Surrogate-model predictions

surrogate DFT-HSE06 gives a pair made of the Cr interstitial and a substitutional Ge impurity at the Al site in wurtzite AlN a complex binding energy for Ge_Al⁺¹ + Cr_i⁰ ⇌ (Ge_Al–Cr_i)⁺¹ (> 0 is attractive) of 0.37 eV.

ML-DFT-HSE06 predicts that a pair made of a substitutional Mg impurity at the Hf site and a substitutional In impurity at the Hf site in HfZrO4 (space group Pc) (ordered alloy) has a complex binding energy for In_Hf⁻¹ + Mg_Hf⁰ ⇌ (In_Hf–Mg_Hf)⁻¹ (> 0 is attractive) of 0.76 eV.

ML-estimated DFT-HSE06 predicts that a pair made of a substitutional P impurity at the N site and a substitutional Be impurity at the B site in hexagonal BN has a complex binding energy for Be_B⁰ + P_N⁺² + h⁺ ⇌ (Be_B–P_N)⁺³ (> 0 is attractive) of 3.7 eV.

ML-predicted DFT-HSE06 predicts that C on O's site next to interstitial Mn in β-Ga2O3 (space group C2/m) has a complex binding energy for Fermi level in the middle of the gap (> 0 is attractive) of -0.05 eV.